{"compound": "MgLi2SiO4", "space_group": "Pmn21", "method": "ML-r2SCAN shifted to the HSE06 gap", "onset of direct absorption at 10 per μm [eV]": 8.21}
{"compound": "AgRb3Si4", "space_group": "Pmmn", "method": "ML-r2SCAN shifted to the HSE06 gap", "onset of direct absorption at 10 per μm [eV]": 2.00}
{"compound": "MnFe2O5", "space_group": "Cmcm", "method": "ML-r2SCAN+U shifted to the HSE06 gap", "onset of direct absorption at 10 per μm [eV]": 2.96}
{"compound": "Be2ZnS3", "space_group": "Fdd2", "method": "ML-r2SCAN shifted to the HSE06 gap", "onset of direct absorption at 10 per μm [eV]": 5.50}
{"compound": "Rb2Sb2NO10", "space_group": "P-1", "method": "ML-r2SCAN shifted to the HSE06 gap", "onset of direct absorption at 10 per μm [eV]": 4.62}
{"compound": "In2CaF4", "space_group": "I4/mmm", "method": "ML-r2SCAN shifted to the HSE06 gap", "onset of direct absorption at 10 per μm [eV]": 3.44}
{"compound": "Be2Sb2O7", "space_group": "P1", "method": "ML-r2SCAN shifted to the HSE06 gap", "onset of direct absorption at 10 per μm [eV]": 5.05}
{"compound": "Cs6PuRe2Pt3Br15", "space_group": "Pm", "method": "ML-r2SCAN+rVV10 shifted to the HSE06 gap", "onset of direct absorption at 10 per μm [eV]": 3.00}
{"compound": "KCdScS3", "space_group": "Cmcm", "method": "ML-r2SCAN shifted to the HSE06 gap", "onset of direct absorption at 10 per μm [eV]": 3.73}
{"compound": "CeK2TeO6", "space_group": "P21", "method": "ML-r2SCAN shifted to the HSE06 gap", "onset of direct absorption at 10 per μm [eV]": 4.00}
{"compound": "Cu2SrSe2", "space_group": "P21", "method": "ML-r2SCAN shifted to the HSE06 gap", "onset of direct absorption at 10 per μm [eV]": 2.72}
{"compound": "Sr14H13NO7", "space_group": "P21", "method": "ML-r2SCAN+rVV10 shifted to the HSE06 gap", "onset of direct absorption at 10 per μm [eV]": 4.13}
{"compound": "OsKOPCl5", "space_group": "P21/m", "method": "ML-r2SCAN+rVV10 shifted to the HSE06 gap", "onset of direct absorption at 10 per μm [eV]": 2.60}
{"compound": "ScNS", "space_group": "Pnma", "method": "ML-r2SCAN shifted to the HSE06 gap", "onset of direct absorption at 10 per μm [eV]": 2.83}
{"compound": "GdTl9S6", "space_group": "I4/m", "method": "ML-r2SCAN+rVV10 shifted to the HSE06 gap", "onset of direct absorption at 10 per μm [eV]": 2.14}
{"compound": "BiCsO2", "space_group": "C2/c", "method": "ML-r2SCAN shifted to the HSE06 gap", "onset of direct absorption at 10 per μm [eV]": 4.33}
{"compound": "Rb2GeTe2S", "space_group": "P-1", "method": "ML-r2SCAN+rVV10 shifted to the HSE06 gap", "onset of direct absorption at 10 per μm [eV]": 2.85}
{"compound": "Ba3WO5Cl2", "space_group": "Pnma", "method": "ML-r2SCAN shifted to the HSE06 gap", "onset of direct absorption at 10 per μm [eV]": 6.06}
{"compound": "LiH2", "space_group": "Pbca", "method": "ML-r2SCAN shifted to the HSE06 gap", "onset of direct absorption at 10 per μm [eV]": 4.42}
{"compound": "CdTl2GeS4", "space_group": "I-42m", "method": "ML-r2SCAN+rVV10 shifted to the HSE06 gap", "onset of direct absorption at 10 per μm [eV]": 3.04}
{"compound": "Sn2H6S2", "space_group": "P21/c", "method": "ML-r2SCAN+rVV10 shifted to the HSE06 gap", "onset of direct absorption at 10 per μm [eV]": 3.33}
{"compound": "Sr2Pb2HoGa3O8", "space_group": "P4/mmm", "method": "ML-r2SCAN shifted to the HSE06 gap", "onset of direct absorption at 10 per μm [eV]": 2.90}
{"compound": "C5H4LiNO3S", "space_group": "P-1", "method": "ML-r2SCAN+rVV10 shifted to the HSE06 gap", "onset of direct absorption at 10 per μm [eV]": 5.03}
{"compound": "CsMo2O13P3", "space_group": "P21", "method": "ML-r2SCAN+U shifted to the HSE06 gap", "onset of direct absorption at 10 per μm [eV]": 4.26}
{"compound": "AgF2", "space_group": "Pbcn", "method": "ML-r2SCAN+rVV10 shifted to the HSE06 gap", "onset of direct absorption at 10 per μm [eV]": 2.72}
{"compound": "VCrLi2O4", "space_group": "P2/m", "method": "ML-r2SCAN+U+rVV10 shifted to the HSE06 gap", "onset of direct absorption at 10 per μm [eV]": 3.64}
{"compound": "C16H11V3O2", "space_group": "P-1", "method": "ML-r2SCAN+rVV10 shifted to the HSE06 gap", "onset of direct absorption at 10 per μm [eV]": 3.00}
{"compound": "CsK2UBr6", "space_group": "R3", "method": "ML-r2SCAN+U shifted to the HSE06 gap", "onset of direct absorption at 10 per μm [eV]": 3.97}
{"compound": "BiB15Se16", "space_group": "Cm", "method": "ML-r2SCAN shifted to the HSE06 gap", "onset of direct absorption at 10 per μm [eV]": 2.86}
{"compound": "C12H9MnO3S", "space_group": "P21/m", "method": "ML-r2SCAN shifted to the HSE06 gap", "onset of direct absorption at 10 per μm [eV]": 3.47}
{"compound": "Nb3ICl7", "space_group": "R3m", "method": "ML-r2SCAN+rVV10 shifted to the HSE06 gap", "onset of direct absorption at 10 per μm [eV]": 1.35}
{"compound": "Pu2BaRb2O7", "space_group": "I4/mmm", "method": "ML-r2SCAN shifted to the HSE06 gap", "onset of direct absorption at 10 per μm [eV]": 3.59}